Neural-network predictions for real and hypothetical materials (not calculations):

C32H26O6 in P-1
functional: ML-r2SCAN+rVV10
electron effective mass: 6.4 m0

monoclinic La₂Cu₂O₅ in C2/c, No. 15
functional: ML-r²SCAN
electron effective mass: 4.2 m0

EuTlVH3F3 in P312
functional: ML-r2SCAN+U+rVV10
electron effective mass: 0.71 m0

monoclinic Cs₆In₆FeCu₃I₂₉ in Cm, No. 8
functional: ML-r2SCAN+U+rVV10
electron effective mass: 2.31 m0

tetragonal Ba₂CeS₆ in P4₂/nmc, No. 137
functional: ML-r2SCAN+rVV10
electron effective mass: 23.9 m0

orthorhombic BaCuSbSe₃ in Pbam, No. 55
functional: ML-r²SCAN
electron effective mass: 0.46 m0

tetragonal Tl₂WBr₆ in I4/m, No. 87
functional: ML-r2SCAN+U+rVV10
electron effective mass: 1.76 m0

Ba2Ac2O5 in Cmce
functional: ML-r2SCAN+rVV10
electron effective mass: 0.93 m0

Na7O2I3 in I4/mmm
functional: ML-r²SCAN
electron effective mass: 0.32 m0

triclinic BaSr₇Si₄O₁₆ in P1, No. 1
functional: ML-r²SCAN
electron effective mass: 0.48 m0

monoclinic KNaCuP in P2₁/m, No. 11
functional: ML-r2SCAN+rVV10
electron effective mass: 0.34 m0

triclinic V₃SeI₃Br₄ in P1, No. 1
functional: ML-r2SCAN+U+rVV10
electron effective mass: 6.9 m0